Machine-learning estimates, not calculations

ML-r2SCAN meta-GGA gives diffusion of interstitial Ca in GeO2 (space group P42/mnm) (rutile, q = +2) a migration barrier of 0.39 eV.
ML-predicted r2SCAN meta-GGA gives Au migration by the vacancy mechanism in TiSi2 (space group Fddd) (C54, on Si's site, paired with a vacancy of Si) a migration barrier of 1.27 eV.
ML-estimated HSE06 hybrid DFT gives vanadium migration by the interstitial mechanism in CaF2 (space group Fm-3m) (fluorite-type, charge +3) a migration barrier of 2.04 eV.
surrogate r2SCAN meta-GGA gives Br migration by the interstitial mechanism in BN (space group F-43m) (zinc-blende, charge +3) a migration barrier of 2.88 eV.
ML-estimated HSE06 hybrid DFT gives C migration by the vacancy mechanism in ZnTe (space group F-43m) (zinc-blende, on Zn's site, paired with a vacancy of Zn, charge 0) a migration barrier of 2.56 eV.
ML-predicted r2SCAN meta-GGA gives Mo migration by the interstitial mechanism in Al2O3 (space group R-3c) (corundum, charge +1) a migration barrier of 2.76 eV.
estimated r2SCAN meta-GGA predicts that V_N-mediated C_N diffusion in Si2N2O (space group Cmc21) (orthorhombic, q = 0) has a migration barrier of 4.51 eV.
ML-predicted HSE06 hybrid DFT gives V_O-mediated As_O diffusion in HfO2 (space group P21/c) (monoclinic, q = -1) a migration barrier of 3.36 eV.
surrogate r2SCAN meta-GGA predicts that V_Si-mediated Sn_Si diffusion in SiC (space group F-43m) (3C, q = 0) has a migration barrier of 5.51 eV.
estimated r2SCAN meta-GGA predicts that diffusion of interstitial Zn in ZrO2 (space group P21/c) (monoclinic, q = +2) has a migration barrier of 2.22 eV.
ML-predicted r2SCAN meta-GGA gives V_Si-mediated Zn_Si diffusion in NiSi2 (space group Fm-3m) (fluorite-type) a migration barrier of 1.83 eV.
surrogate r2SCAN meta-GGA predicts that Nb migration by the vacancy mechanism in BAs (space group F-43m) (zinc-blende, on B's site, paired with a vacancy of B, charge -2) has a migration barrier of 3.54 eV.